Estimated by a model fitted to DFT

{"compound": "α-quartz GeO2", "space_group": "P3121", "system": "Be_i-Be_i pair", "method": "surrogate HSE06", "binding energy associated with Be_i(+2) + Be_i(+2) → Be_i–Be_i(+4) [eV]": -1.92}
{"compound": "monoclinic HfO2", "space_group": "P21/c", "system": "interstitial Hf next to interstitial Mn", "method": "ML-predicted HSE06", "remark": "shallow levels aren't counted", "transition level above valence band (+2/+1) [eV]": 3.97}
{"compound": "4H-SiC", "system": "C on Si's site next to Ti on Si's site", "method": "surrogate HSE06", "binding energy evaluated at the conduction band's bottom [eV]": 0.26}
{"compound": "CaF2", "space_group": "Fm-3m", "system": "Al on Ca's site next to interstitial Co", "method": "ML-HSE06", "energy gain upon Al_Ca(+1) + Co_i(0) → Al_Ca–Co_i(+1) [eV]": 0.85}